# Output of a DFT surrogate for real and hypothetical materials (not calculations)

When ZrAuGa₂ in #63 is calculated with ML-r²SCAN, the estimated band-gap energy (incl. SOC) is 0.00 eV.
When Ni₂Ir₉Pt₃Au₂ in #99 is calculated with ML-r²SCAN, the ε″(633 nm) is 30.3.
We ran ML-r²SCAN on ZnHfN₂ in #29 and found that its density-of-states mass m_d* for holes is 2.15 m_0.
When Y₂ZrO₅ in #14 is calculated with ML-r²SCAN, the elastic tensor component C33 is 261 GPa.
We ran ML-r2SCAN+rVV10 on BSe in #166 and found that its vibrational free energy at 600 K is -32 meV/atom.
When C₁₀H₁₂BrNO₃ in #4 is calculated with ML-r2SCAN with spin–orbit coupling, the valence-band spin-splitting coefficient α is 0.0838 eV Å.
When Sc₅In₂₅Co₃As₂ in #166 is calculated with ML-r²SCAN, the Fermi-surface rms average of v_F is 4.44 ×10⁵ m/s.
When Gd₂MgSnO₆ in #146 is calculated with ML-r²SCAN, the phonon zero-point energy E_ZP is 61.3 meV/atom.
We ran ML-HSE on Pb₂CrZr₂Se₆ in #12 and found that its refr. index is 3.32.
We ran ML-r²SCAN on CaCu₂GeSe₄ in #11 (temperature: 300 K) and found that its cutoff frequency for 90% of the phonon heat transport is 95 cm^-1.
When LaCe₂Zn₄Ga₈Cu₁₈ in #12 is calculated with ML-r²SCAN, the α_s (opaque sample) is 32.4 %.
We ran ML-r2SCAN+rVV10 on Li₃ScTe₄As₃W₂ in #46 and found that its α_s (opaque sample) is 60.4 %.